Estimated by a model fitted to DFT

monoclinic gallium sesquioxide, strontium–yttrium complex (Sr_Ga–Y_Ga) by estimated hybrid DFT (HSE06) (remark: shallow levels aren't counted) => E(0/-) - E_VBM 0.95 eV
monoclinic zirconium(IV) oxide [P21/c, no. 14], barium–carbon complex (Ba_Zr–C_i) by estimated hybrid DFT (HSE06) (remark: shallow levels aren't counted) => E(3-/4-) - E_VBM 4.19 eV
alpha-Al2O3 [R-3c], In on Al's site next to Zr on Al's site by ML-estimated hybrid DFT (HSE06) (remark: shallow levels aren't counted) => E(-/2-) - E_VBM 7.73 eV
wurtzite aluminium nitride [P63mc, no. 186], aluminum–beryllium complex (Al_i–Be_i) by estimated hybrid DFT (HSE06) (remark: shallow levels aren't counted) => E(5+/3+) - E_VBM 2.15 eV
monoclinic InGaZnO4 (indium gallium zinc oxide) [P2/m, no. 10], germanium–oxygen complex (Ge_In–O_i), an ordered alloy by ML-estimated hybrid DFT (HSE06) (remark: shallow levels aren't counted) => E(2+/+) - E_VBM 0.21 eV
tetragonal strontium titanium trioxide [I4/mcm, no. 140], carbon–gallium complex (C_O–Ga_Ti) by ML-estimated hybrid DFT (HSE06) (remark: shallow levels aren't counted) => E(-/2-) - E_VBM 2.81 eV
diamond cubic elemental silicon [Fd-3m, no. 227], defect pair of an oxygen interstitial defect and a vanadium interstitial defect by ML-estimated hybrid DFT (HSE06) (remark: shallow levels aren't counted) => E(2+/+) - E_VBM 0.22 eV
α-quartz germanium(IV) oxide [P3121, no. 152], sulfur–cobalt complex (S_O–Co_i) by ML-estimated hybrid DFT (HSE06) (remark: shallow levels aren't counted) => E(3+/2+) - E_VBM 0.46 eV